Properties predicted by machine learning for known or invented materials

[ML-r2SCAN meta-GGA] B26P3 [P-1], temperature: 300: mean lattice thermal conductivity with one isotope of each element at 300 K by the Boltzmann equation in r2SCAN = 113 W/(m K)
[an ML model of a dielectric-dependent hybrid + SOC] interface of NaTa0.5Sb0.5O3 with BiGa0.5Y0.5O3, coherently strained to (001)-oriented NaNbO3 (remark: this method failed a lab check): electron barrier from the first layer into the second = -0.29 eV
[ML-HSE06 hybrid DFT] Sr6Bi3As [P21/c]: estimated band gap = 0.84 eV
[ML-r²SCAN+rVV10 with HSE06 band edges] film of Rb2HgO2 (110) on PtGeSe (010): valence offset (film less substrate) = -0.59 eV
[ML-r²SCAN+U+rVV10] CsNiI3 [P63/mmc], at 300 K: isotopically pure lattice thermal conductivity = 0.65 W/(m K)
[ML-r²SCAN with HSE06 band edges] FeTe2 [Pnnm], P on Te's site, in the growth that favours it most (remark: further charges may be stable): formation energy with Fermi level in mid gap = 0.64 eV
[ML-r²SCAN with HSE06's shift] amorphous Te69Bi31 oxide (remark: a learned potential made the glass; this method failed a lab check): estimated Tauc gap = 3.57 eV
[ML-r2SCAN meta-GGA] GaAl5Sb6 [P31m]: mean lattice thermal conductivity with one isotope of each element at 300 K by the Boltzmann equation in r2SCAN = 39 W/(m K)
[ML-r2SCAN meta-GGA] Zr8FeCoIr6 [Cm]: estimated band gap = 0.00 eV
[ML-r²SCAN with HSE06 band edges] ZrO2 [P21/c], Nb on Zr's site (remark: further charges may be stable): transition level above valence band (+1/0) = 3.73 eV
[ML-r²SCAN+rVV10 with HSE06 band edges] single-layer arsenene contacted by Pb (100) (remark: this method failed a lab check): electron barrier = 0.62 eV
[ML-r²SCAN+rVV10 with HSE06 band edges] Ag2ZrSe2S [C2/m], Va_S, in the growth that favours it most (remark: further charges may be stable): formation energy with Fermi level in mid gap = 2.03 eV
[ML-RPBE] Ti4TaTe4 [I4/m], (0 0 1) face: adsorption energy of O by RPBE = -1.30 eV
[ML-RPBE] LaPd4Ba [P-6m2], (10-10) face: adsorption energy of S by RPBE = -2.28 eV
[ML-r2SCAN meta-GGA] WSn5 [Immm], (0 0 1) face: work function = 4.26 eV
[ML-r²SCAN+rVV10 with HSE06 band edges] Rh (100)/CsPbCl3 (100) Schottky contact (remark: this method failed a lab check): electron barrier = 0.99 eV
[ML-r²SCAN with HSE06's shift] amorphous Si47Ge22Se31 (remark: a learned potential made the glass; this method failed a lab check): estimated Tauc gap = 1.19 eV
[ML-r²SCAN on a learned potential's paths] Sr6PdAu [P-31c], strontium interstitial migration, path: the easiest: migration barrier = 0.25 eV
[an ML model of the study of adsorption in HSE06+D4 (starting from r²SCAN's structures)] GeOs3Al2 [P-3m1], (10-12) surface: adsorption energy of CH3 by HSE06+D4 = 0.15 eV
[ML-r2SCAN meta-GGA] RaPbTeO6 [P312]: electronic permittivity by r2SCAN = 3.60
[ML-r²SCAN+U] ZnMnUO6 [P-31c]: estimated band gap = 1.95 eV
[ML-r²SCAN and r²SCAN+rVV10] K2VAg2BSe6 [Cm]: static dielectric constant = 9.5
[ML-RPBE] Fe2Mo3Se12 [P21/c], (001) surface: adsorption energy of H by RPBE = 0.37 eV
[ML-r2SCAN meta-GGA] Sr3Mg2O2N2 [R-3m], (10-17) surface: surface energy = 0.81 J/m2
[ML-HSE06 + SOC] GaAs0.3125P0.6875/In0.0625Ga0.9375P on GaAs(110) (remark: this method failed a lab check): electron barrier from the first layer into the second = -0.03 eV
[ML-r²SCAN with HSE06 band edges] B6O [R-3m], C_O, in the growth that favours it most (remark: further charges may be stable): formation energy with Fermi level in mid gap = 0.35 eV
[ML-r2SCAN meta-GGA] ZnGaAl [P3m1]: estimated band gap = 0.00 eV
[ML-r²SCAN+rVV10] AuSiNS [Pc]: bulk modulus = 61 GPa
[ML-HSE06 hybrid DFT] LiCeZnAs2 [P3m1], Sc_Zn (remark: further charges may be stable): transition level above valence band (0/-1) = 1.00 eV
[ML-r²SCAN+rVV10] Ba3W2O9 (11-23) on top of TiRu (110) (remark: this method failed a lab check): work of separation = 1.78 J/m²
[ML-r2SCAN meta-GGA] CuIn5S8 [F-43m], neutral Va_S, S-rich: formation energy = 2.11 eV
[ML-r²SCAN with HSE06 band edges] interface between ScNiGa2 and AlGaAs2 (001) (remark: this method failed a lab check): electron barrier = 0.68 eV